Estimates, from a fitted model

# ML-estimated enthalpy of formation [eV atom⁻¹]; ML-estimated thermal conductivity [W/(m K)]; ML-estimated Young's modulus [gigapascals]; ML-estimated Debye temperature θ_D [K]; ML-estimated bulk modulus K [GPa]
BaIn is -0.51, 9.6, 36.2, 160, 24.3
TeSb is -0.12, 1.05, 47.8, 170, 38.0
SSi is -0.59, 10.3, 51, 330, 28.2
Zn$_{2}$C is 0.15, 13.6, 212, 510, 142
Li$_{2}$CCl$_{5}$ is -1.20, 1.13, 16.6, 220, 12.6
Cr$_{23}$Ge$_{6}$ is -0.11, 8.1, 230, 520, 134
Ba$_{5}$Sb$_{3}$ is -1.16, 0.85, 38.4, 160, 29.5
LiScAgSbO$_{5}$ is -2.18, 2.53, 135, 430, 123
Gd$_{7}$Sn$_{3}$ is -0.69, 2.38, 77, 210, 52
O$_{2}$S$_{2}$ is -0.85, 4.33, 16.5, 210, 9.1
Hg2Au is -0.06, 46.6, 40.4, 120, 63
SePd3 is -0.19, 4.84, 91, 220, 130
CeGa$_{4}$Pd$_{2}$ is -0.72, 20.3, 130, 290, 109
GePd$_{5}$ is -0.31, 24.6, 138, 270, 175
Hf(SO$_{4}$)$_{2}$ is -2.14, 3.65, 119, 440, 88
Fe2O is -0.80, 10.8, 120, 360, 129